ML estimates for known or invented materials (not calculations)

ML-r2SCAN+rVV10 run on Sr3GeS (space group P42/nmc) finished: predicted band gap = 0.19 eV
ML-r2SCAN with HSE06 band edges run on PtBi on AlGaN2(000-1) (remark: this method failed a lab check) finished: electron Schottky barrier = 2.97 eV